Machine-learning estimates, not calculations

ML-estimated HSE06 gives a beryllium–chlorine defect pair (Be<sub>i</sub>–Cl<sub>O</sub>) in rutile GeO<sub>2</sub> (P4<sub>2</sub>/mnm) a binding energy E<sub>b</sub> (Cl<sub>O</sub><sup>+1</sup> + Be<sub>i</sub><sup>+2</sup> + 2 e⁻ → (Cl<sub>O</sub>–Be<sub>i</sub>)<sup>+1</sup>, energy cost of separating the pair) of -0.14 eV. ML-estimated HSE06 predicts that Si on As's site next to interstitial O in zinc-blende GaAs (F-43m) has a binding energy E<sub>b</sub> (Si<sub>As</sub><sup>-1</sup> + O<sub>i</sub><sup>0</sup> → (Si<sub>As</sub>–O<sub>i</sub>)<sup>-1</sup>, energy cost of separating the pair) of 0.37 eV. ML-predicted HSE06 gives F on Se's site next to Re on W's site in 2H-WSe2 (P63/mmc) a binding energy E<sub>b</sub> (Fermi level in the middle of the gap, energy cost of separating the pair) of 0.14 eV. surrogate HSE06 predicts that a beryllium–barium defect pair (Be<sub>Al</sub>–Ba<sub>Al</sub>) in alpha-Al<sub>2</sub>O<sub>3</sub> has a binding energy E<sub>b</sub> (neutral pair from neutral constituents, energy cost of separating the pair) of 1.79 eV. estimated HSE06 predicts that a sulfur–oxygen defect pair (S<sub>C</sub>–O<sub>Si</sub>) in 4H-SiC has a binding energy E<sub>b</sub> (O<sub>Si</sub><sup>0</sup> + S<sub>C</sub><sup>+1</sup> → (O<sub>Si</sub>–S<sub>C</sub>)<sup>+1</sup>, energy cost of separating the pair) of 2.88 eV. ML-HSE06 gives vanadium (V, which isn't a vacancy) on Ge's site next to interstitial O in diamond-cubic Ge (Fd-3m) (remark: shallow levels aren't counted) an ε(-1/+1) − E<sub>v</sub> of 0.47 eV. ML-estimated HSE06 predicts that a tin–gallium defect pair (Sn<sub>In</sub>–Ga<sub>In</sub>) in InGaZnO<sub>4</sub> (P2/m) (ordered arrangement of the alloy atoms) has a binding energy E<sub>b</sub> (Ga<sub>In</sub><sup>0</sup> + Sn<sub>In</sub><sup>+1</sup> → (Ga<sub>In</sub>–Sn<sub>In</sub>)<sup>+1</sup>, energy cost of separating the pair) of -0.02 eV. ML-predicted r2SCAN gives Cl migration by the interstitial mechanism in MgO (Fm-3m) (rock-salt, charge +1) a migration barrier of 1.62 eV.